Neural-network predictions for known or invented materials (not calculations)

ML-r2SCAN+rVV10 predicts that a Rh (111) (Fm-3m)/CsBr (110) (Pm-3m) junction has a shortest distance across of 2.73 Å.